Output of a DFT surrogate (not first-principles results).

| formula | symmetry | system | method | remark | result |
|---|---|---|---|---|---|
| HfTaZn4 | F-43m, #216 | - | ML-r2SCAN meta-GGA | - | estimated band gap 0.0 eV |
| MgZnBTeS2 | P3m1, #156 | - | ML-r²SCAN+rVV10 | - | mean linear thermal expansion at 300 K 8 ppm/K |
| CsCdInS3 | Cmcm | at 300 K | ML-r2SCAN meta-GGA | - | isotopically pure lattice thermal conductivity 1.1 W/(m K) |
| interface of Al0.0625Ga0.9375As0.4375Sb0.5625 with In0.1875Al0.8125P0.25Sb0.75 grown on GaSb(001) | - | - | ML-HSE06 + SOC | this method failed a lab check | hole barrier from the first layer into the second 0.4 eV |
| Sr4Sn11ReO16 | P1, #1 | - | ML-r2SCAN meta-GGA | without LO-TO splitting | highest zone-center phonon frequency 661 cm⁻¹ |
| Tb2Eu4O6F3 | C2/m | - | ML-HSE06 hybrid DFT | 4f levels left out | estimated band gap 0.1 eV |
| Y3Ni6In2 | Im-3m | (110) surface | an ML model of the study of adsorption in HSE06 (starting from r²SCAN's structures) | - | adsorption energy of OH by HSE06 -2.2 eV |
| BaGa on amorphous HfSiO4 with 7 O/nm² between them | - | - | ML-r2SCAN meta-GGA | a learned potential made the glass | unrelaxed work of separation 2.2 J/m² |
| Ag(001)/LiTaO3(11−20) | - | - | ML-r²SCAN+rVV10 | this method failed a lab check | work of separation 0.7 J/m² |
| (100) Ca(BrO3)2 surface | Fdd2, #43 | - | ML-r2SCAN meta-GGA | - | ionization potential 7.6 eV |
| amorphous S-Te-Si (39 at.% Te and 9 at.% Si, balance S) | - | - | ML-r2SCAN meta-GGA | a learned potential made the glass | static dielectric constant 17 |
| Ca3Zr2S7 | I4/mmm, #139 | - | ML-r²SCAN and r²SCAN+rVV10 | - | static dielectric constant 52 |